Estimates, from a fitted model

# ML-estimated band gap [electronvolts]; ML-estimated high-frequency dielectric constant; ML-estimated Young's modulus E [GPa]; ML-estimated formation energy [eV/atom]
FeIBr = 4.43 4.51 24.8 -0.60
Ca(AuS)2 = 2.25 6.8 44.2 -0.91
MoPb1.94Ba0.06O5 = 4.11 4.39 39.3 -1.69
Cu0.04Co1.96P2O7 = 3.83 3.01 135 -2.13
Cs2AgBi0.83Sb0.17Br6 = 2.14 4.84 23.2 -1.25
PtI1.98P0.02O6 = 2.06 5.1 61 -0.45
Gd2CrFe0.85Ni0.15O6 = 1.97 5.2 216 -2.96
Eu3Rb2Ge2S8 = 2.13 4.52 41.1 -1.58
TlP2 = 0.97 12.6 45.2 -0.06
SeGeTe3 = 0.68 18.3 37.8 -0.11
P-1 Mg2H4SeC7O6 = 3.56 3.09 43.4 -0.97
Ga2Na2Lu2TeO9 = 4.08 3.47 111 -2.53
HoBrO = 5.61 3.99 69 -3.29
InTaSr4O8 = 4.22 3.81 157 -3.05
I-4 Ag2BaGeTe4 = 0.93 9.0 33.4 -0.59
Cs0.97Rb0.03AlTe2 = 2.67 4.55 15.8 -1.01
SnRb2I5Br = 1.41 4.30 13.3 -1.08
Cl10KSb3 = 3.68 3.77 17.7 -1.18
NdGeAsSe = 0.71 13.2 82 -1.15
CuGa0.91In0.09Se2 = 1.60 7.8 75 -0.57
Ba2SI2O11 = 4.31 2.99 47.9 -1.62
KYZnSe3 = 2.54 5.2 45.0 -1.61
Si0.92Ge0.08C = 2.85 6.6 429 -0.33
Ag2CdAl2Se5 = 2.13 5.8 47.1 -0.70
Ga0.74In1.26Se3 = 2.07 6.6 45.7 -0.71
RbV4Li11Te16 = 0.94 5.9 12.2 -0.72
Cs2TeBr4Cl2 = 2.32 4.05 17.4 -1.30
P-31m Sc0.9Dy0.1SiTe3 = 0.83 9.6 41.7 -0.81
Pr3Cs3P4S16 = 3.23 4.65 32.9 -1.34
Cs2AgBi0.7Sb0.3Br6 = 2.14 4.87 23.2 -1.25
Li2PtBr6 = 1.67 4.25 22.3 -1.01
Zn0.5Mn0.5Ga2Se4 = 2.45 6.5 59 -0.81